Estimates, from a fitted model

Likewise, Nb0.916Pt1.95Rh0.05 possesses an ML-estimated elastic modulus E of 287 GPa. OK so LaFeCo4 has an ML-estimated Young's modulus E of 80 GPa.